We used a machine-learned model to estimate what the named method would give for every value below; these are not calculations or measurements. Some random noise has been added.

The ML-estimated r2SCAN+rVV10 functional places the relaxed adhesion energy (work per area to split the interface, minimized over which surface keeps the impurity) for the Zn(0001)/rutile-type SiO2(100) boundary decorated with O impurities at 1.1e15 cm⁻² (remark: this method failed a lab check: a work of adhesion's change between two substrates) at 0.8 J/m2.
Checked the ML-estimated HSE06 pair stabilization energy (energy saved by combining two neutral defects into a neutral complex) for interstitial Zn and In at a site normally held by W on neighbouring sites in bulk 2H-WSe2 and got 1.72 eV.
ML-estimated r2SCAN | B at a site normally held by Ge where ZrSi2 (C49) meets Ge(110) (remark: an idealized interface) | dopant segregation energy | 0.05 eV
Here the pair binding energy (neutral charge states, negative if unbound) for N on the Si sublattice and Hf at an interstitial site in adjacent positions in the Si (Fd-3m) lattice is given by ML-estimated HSE06 as 2.36 eV.
Modelling one S atom in place of a host Si atom placed at the ZrSi-on-Si(110) interface (remark: an idealized interface) with ML-estimated r2SCAN, one finds that the segregation energy per dopant atom is -2.32 eV.
For a defect pair in SiGe (F-43m) with the In_Ge substitutional defect next to Li at an interstitial site, the binding energy (cost of moving the two defects far apart, all species neutral) expected from ML-estimated HSE06 is about 1.57 eV.
Note on the Ba-on-Ge substitution paired with the Co_i defect at nearest-neighbour distance in GeO2 (P3121) (remark: all defects neutral): pairwise binding energy with ML-estimated HSE06 is 7.6 eV.
The table lists the ML-estimated r2SCAN+rVV10 relaxed separation work (lower of the values for leaving the impurity on the film or on the substrate) for Cu(111) in contact with rock salt-type TiN(110) across an interface containing a sheet density of 6.3e14 P atoms per cm² (remark: this method has passed no lab check, and failed one on pairs that react) as 2.61 J/m2.
We report the ML-estimated r2SCAN interfacial segregation energy for a single Be atom replacing Si at the interface of Ag on SiGe(001) (remark: an idealized interface) as -0.5 eV.
Property: binding energy (separated minus paired, all defects neutral); system: the Na_i defect in the first coordination shell of an interstitial Pd atom in quartz-type GeO2; ML-estimated HSE06 value: 1.0 eV.
As for the Pd_i defect attached to the dopant-decorated vacancy NV in Ge, the neutral-interstitial binding energy with ML-estimated HSE06 comes out at about 3.1 eV.
ML-estimated HSE06 puts the pair stabilization energy (energy saved by combining two neutral defects into a neutral complex) for a defect pair in 4H-SiC with an interstitial vanadium atom next to the Zr interstitial at about 2.1 eV.
[ML-estimated HSE06] The pair binding energy for a defect pair in fluorite CeO2 with one Na atom in place of a host Ce atom next to substitutional As on the O site (remark: all defects neutral) is 3.9 eV.
According to ML-estimated r2SCAN+rVV10, the impurity-modified work of separation for Pd2Si(11-21) (Fe2P structure) coated with Sb(0001), with Cl at 2.14 monolayer coverage at the boundary (remark: this method has passed no lab check, and failed one on pairs that react) equals 1.4 J/m².
For Pt(001) in contact with In2O3(0001) (corundum structure) across an interface containing 1.2e15 atoms/cm² of S (remark: this method failed a lab check: a work of adhesion's change between two substrates), we find the ML-estimated r2SCAN+rVV10 relaxed work of separation (cost per unit area of detaching the film, with the impurity on the more favourable face) to be 0.4 J/m².
